Estimates, from a fitted model

# ML-estimated fundamental band gap [eV]; ML-estimated static dielectric constant
CrTa0.85Sb0.15O4, 2.85 18
Sr2LaPO6 (P21/c, No. 14), 6.05 15
Rb6CrAs3, 0.33 12
CdInS3, 2.20 16
RbEuCl3, 3.05 6.3
Cs2Ge3 (I4/mmm, No. 139), 1.05 14
Ag0.25Cu1.71Zn0.99Ge0.28Si0.74Se4, 1.85 10
KNd2ZnO4 (Cmcm, No. 63), 4.19 17
Gd2O2GeP2, 1.37 17
Cu0.8Fe0.2Ge4P4, 1.10 19
FeFSe, 1.53 12
Ti2Cu3W3O16, 2.31 24
MgTa2S6, 1.23 35
Y3AlS6, 3.09 12
La2ZnCu2O6, 1.60 25
Y0.95Sn0.05O1.4H0.2 (Fm-3m, No. 225), 4.55 16